Properties predicted by machine learning for real and hypothetical materials:

An In vacancy (V_{In}) in orthorhombic CsZnIn₂P₃ (Fmmm, No. 69) (under the most favorable growth conditions for the defect) was studied in ML-r²SCAN with HSE06 band edges (remark: further charges may be stable), where its defect formation enthalpy with the Fermi energy at midgap equals 1.9 eV.
Within ML-r²SCAN+rVV10, Ce(001) on RuB2(210) (ruthenium diboride structure) (remark: this method failed a lab check) is found to have a separation work of 3.7 J m⁻².
Within ML-DFT (r2SCAN), orthorhombic Ru₅IrGa₆ (Immm, No. 71) is found to have a Drude plasma frequency of 6.2 eV.
A F atom occupying an O lattice site (F_{O}) in orthorhombic Li₂PdO₂ (Immm, No. 71) was studied in ML-r²SCAN with HSE06 band edges (remark: further charges may be stable), where its (1+/0) CTL above the VBM equals 1.7 eV.
Within ML-DFT (r2SCAN), tau-boride V₂Co₂₁B₆ (111) is found to have an E_surf of 2.6 J m⁻².
Within ML-r²SCAN with hybrid band edges, amorphous Ti₀.₇Ca₀.₃O₁.₇ deposited on 4H-SiC (remark: a learned potential made the glass; this method failed a lab check) is found to have a barrier height for electrons going from 4H-SiC to Ti₀.₇Ca₀.₃O₁.₇ of -0.3 eV.
Pt(001) on a NiGe(011) (MnP type) substrate was studied in ML-r²SCAN+rVV10 (remark: this method failed a lab check), where its separation work equals 3.6 J m⁻².
Within ML-DFT (r2SCAN), monoclinic Nb₃Mn₈As (Cm, No. 8) is found to have a K0 of 92 GPa.
Within ML-hybrid DFT (HSE06), rhombohedral Nd₂MgZrO₆ (R3, No. 146) is found to have an ε(0) of 23.
Within ML-DFT (r2SCAN), tetragonal Zn₂GeS₄ (110) (I4̄2m, No. 121) is found to have an IP of 6.6 eV.
Within ML-DFT (r2SCAN), ZnMg15O16 (R3m) (temperature: 300) is found to have an average lattice thermal conductivity κL at room temperature without isotope scattering (Boltzmann transport equation, r2SCAN) of 31 W m⁻¹ K⁻¹.
Within ML-DFT (r2SCAN), orthorhombic AuSe₄ (Fdd2, No. 43) is found to have a K0 of 22 GPa.
Within ML-DFT (r2SCAN), Ca4Sc8MnGa14Pd (P2/m) is found to have a Drude plasma frequency of 2.8 eV.
Within ML-DFT (r2SCAN), the (101̄0) surface plane of rhombohedral AlF₃ (aluminum trifluoride) (R3̄c, No. 167) (from the bulk band edges) is found to have an IP of 11.5 eV.
Within ML-HSE06 + spin-orbit coupling, the GaSb/InAlAs (In fraction 0.8125) heterojunction on a (001) In₀.₆₈₇₅Al₀.₃₁₂₅As substrate (remark: this method failed a lab check) is found to have a barrier height for holes going from GaSb to In₀.₈₁₂₅Al₀.₁₈₇₅As of 0.8 eV.
Within ML-hybrid DFT (HSE06), monoclinic Gd₂SCl₄ (C2/c, No. 15) is found to have an estimated electronic band gap of 4.6 eV.
Within ML-DFT (r2SCAN), amorphous Si₂₂Al₉.₉Ti₂.₂Ta₂.₆O₅₀.₇N₁₂.₇ (remark: a learned potential made the glass) is found to have an energy of formation per atom of -2.5 eV/atom.
a monoclinic TiS₃(001)/monoclinic Ba₃As₁₄(010) heterostructure was studied in ML-r²SCAN+rVV10 with HSE06 band edges, where its barrier height for holes going from TiS₃ to Ba₃As₁₄ equals -0.1 eV.
Within ML-DFT (r2SCAN), BaSnSb2S6 (P21/c) is found to have an estimated electronic band gap of 1.4 eV.
tetragonal AlVO₄ (aluminum orthovanadate) (I4̄, No. 82) was studied in ML-hybrid DFT (HSE06), where its optical permittivity ε_opt equals 2.4.
orthorhombic NiPtSe₂ (011) (Pmmm, No. 47) was studied in ML-DFT (r2SCAN), where its E_vac − EF equals 5.3 eV.
the tetragonal NbGa₃(001)/cubic ZrCoBi(110) interface was studied in ML-r²SCAN+rVV10 (remark: this method failed a lab check), where its ideal work of separation (W_sep) equals 2.7 J m⁻².
monoclinic PbCaLa₂Se₄ (P2/m, No. 10) was studied in ML-r²SCAN+rVV10, where its Drude plasma frequency equals 3.1 eV.
the tetragonal Y₂BiO₂(001)/tetragonal Cu₂ZnSnSe₄(100) interface was studied in ML-r²SCAN+rVV10 (remark: this method failed a lab check), where its ideal work of separation (W_sep) equals 2.3 J m⁻².
Within ML-hybrid DFT (HSE06), rhombohedral Th₃N₄ (trithorium tetranitride) (R3̄m, No. 166) is found to have an optical permittivity ε_opt of 7.6.
Within ML-DFT (r2SCAN), trigonal V₂S (P3̄m1, No. 164) (remark: without LO-TO splitting) is found to have a maximum zone-center phonon frequency (no LO-TO splitting) of 380 cm⁻¹.
trigonal Mg₄Zn₁₆Te₅S₁₅ (P3m1, No. 156) was studied in ML-HSE06 with spin-orbit coupling where it matters, over all directions, where its conduction-band effective mass equals 0.24 m_0.
Within ML-DFT (r2SCAN), monoclinic VTcSb₄ (100) (P2₁/m, No. 11) is found to have an E_vac − EF of 4.6 eV.
Within ML-hybrid DFT (HSE06), interstitial Y (Yᵢ) in rhombohedral YGaO₃ (R3̄, No. 148) (remark: further charges may be stable) is found to have a (1+/0) CTL above the VBM of 5.4 eV.
A N atom occupying a Se lattice site (N_{Se}) in cubic BiRhSe (P2₁3, No. 198) was studied in ML-hybrid DFT (HSE06) (remark: further charges may be stable), where its (0/1−) CTL above the VBM equals 0.6 eV.
rhombohedral CsNbI₃Cl₃ (R3m, No. 160) was studied in ML-r²SCAN+rVV10, where its hole eff. mass equals 1.2 m_0.
Within ML-r²SCAN+rVV10 with HSE06 band edges, the monolayer WSSe (S side down)/Al(111) interface (remark: this method failed a lab check) is found to have a Schottky barrier to the conduction band of 0.4 eV.